Neural-network predictions for materials that may not exist (not simulated directly)

When Li<sub>8</sub>N<sub>2</sub>O (I4<sub>1</sub>md, no. 109) is calculated with ML-r²SCAN, the electron effective mass is 0.4 electron masses. When lithium ditellurite (Li<sub>2</sub>Te<sub>2</sub>O<sub>5</sub>) (C2/c, no. 15) is calculated with ML-r²SCAN, the electron effective mass is 1.5 electron masses. We ran ML-r²SCAN on CsIn<sub>5</sub>Te<sub>8</sub> (P-4m2, no. 115) and found that its electron effective mass is 0.21 electron masses. We ran ML-r²SCAN+rVV10 on LiAl2(OH)6Cl (P63/mcm) and found that its electron effective mass is 0.5 electron masses. When LiLuInF<sub>7</sub> (I4/mmm, no. 139) is calculated with ML-r²SCAN, the electron effective mass is 0.7 electron masses. When Ba2Ni2PtO6 (R-3m) is calculated with ML-r²SCAN, the electron effective mass is 2.6 electron masses. When CoPa2UO8 (F222) is calculated with ML-r²SCAN, the electron effective mass is 10 electron masses. When Na(NH<sub>3</sub>)<sub>2</sub>Br (C2/c, no. 15) is calculated with ML-r²SCAN+rVV10, the electron effective mass is 0.4 electron masses. We ran ML-r²SCAN+rVV10 on C<sub>7</sub>H<sub>7</sub>ClCuNO<sub>2</sub> (P2<sub>1</sub>/c, no. 14) and found that its electron effective mass is 6 electron masses. When C8H8N4O2S (Cc) is calculated with ML-r²SCAN+rVV10, the electron effective mass is 7 electron masses. When Mg<sub>3</sub>Se<sub>2</sub>S (Pc, no. 7) is calculated with ML-r²SCAN+rVV10, the electron effective mass is 0.24 electron masses. When K<sub>3</sub>Li<sub>3</sub>Zn<sub>2</sub>CdTe<sub>6</sub> (P2, no. 3) is calculated with ML-r²SCAN, over all directions, the electron effective mass is 0.25 electron masses. When BaTiCdSb<sub>2</sub>S<sub>7</sub> (P1, no. 1) is calculated with ML-r²SCAN+rVV10, the electron effective mass is 3 electron masses. We ran ML-r²SCAN+rVV10 on Pb(NH3)2Cl2 (C2/m) and found that its electron effective mass is 0.7 electron masses. When PdGe<sub>8</sub>O<sub>2</sub>N<sub>2</sub>H<sub>10</sub>Cl<sub>2</sub> (P-1, no. 2) is calculated with ML-r²SCAN+rVV10, the electron effective mass is 1.3 electron masses. We ran ML-r²SCAN+rVV10 on Mg<sub>2</sub>CdF<sub>6</sub> (Pbcn, no. 60) and found that its electron effective mass is 0.6 electron masses. We ran ML-r²SCAN on lithium pertechnetate (LiTcO<sub>4</sub>) (P-1, no. 2) and found that its electron effective mass is 13 electron masses. We ran ML-r²SCAN+rVV10 on Rb<sub>3</sub>GaSe<sub>3</sub> (P2<sub>1</sub>/c, no. 14) and found that its electron effective mass is 0.3 electron masses. We ran ML-r²SCAN on Ba<sub>2</sub>Y<sub>2</sub>O<sub>5</sub> (P-1, no. 2) and found that its electron effective mass is 0.7 electron masses. When DyPtF<sub>7</sub> (P2<sub>1</sub>/c, no. 14) is calculated with ML-r²SCAN, the electron effective mass is 5 electron masses. When Ta6Ti3Mn6O26 (C2/c) is calculated with ML-r²SCAN+U, the electron effective mass is 6 electron masses. When C<sub>10</sub>H<sub>20</sub>N<sub>2</sub>NiSb<sub>4</sub> (P2<sub>1</sub>/c, no. 14) is calculated with ML-r²SCAN+rVV10, the electron effective mass is 1.9 electron masses. When Ba2SrTi2O7 (P-4) is calculated with ML-r²SCAN+U, the electron effective mass is 1.0 electron masses. When C<sub>14</sub>H<sub>9</sub>Pt<sub>2</sub>O<sub>5</sub>Ge<sub>2</sub> (P2<sub>1</sub>, no. 4) is calculated with ML-r²SCAN+rVV10, the electron effective mass is 5 electron masses. When Rb<sub>4</sub>MnCd<sub>2</sub>CuBr<sub>6</sub>Cl<sub>6</sub> (I4/mmm, no. 139) is calculated with ML-r²SCAN+U+rVV10, the electron effective mass is 0.7 electron masses. When SI<sub>4</sub> (Ama2, no. 40) is calculated with ML-r²SCAN+rVV10, the electron effective mass is 1.0 electron masses. We ran ML-r²SCAN+rVV10 on RbNaLa<sub>2</sub>Br<sub>8</sub> (P2/m, no. 10) and found that its electron effective mass is 28 electron masses. When Ba<sub>2</sub>MgU<sub>3</sub>N<sub>8</sub> (R3m, no. 160) is calculated with ML-r²SCAN, the electron effective mass is 11 electron masses. We ran ML-r²SCAN on Cs<sub>2</sub>PaF<sub>7</sub> (C2/c, no. 15) and found that its electron effective mass is 48 electron masses. We ran ML-r²SCAN+rVV10 on Cu<sub>2</sub>GaAlS<sub>4</sub> (I-42m, no. 121) and found that its electron effective mass is 0.26 electron masses. We ran ML-r²SCAN+U on barium pyrovanadate (Ba<sub>2</sub>V<sub>2</sub>O<sub>7</sub>) (P2<sub>1</sub>, no. 4) and found that its electron effective mass is 15 electron masses. When BaCo2Sn4O11 (Immm) is calculated with ML-r²SCAN+U, the electron effective mass is 0.3 electron masses.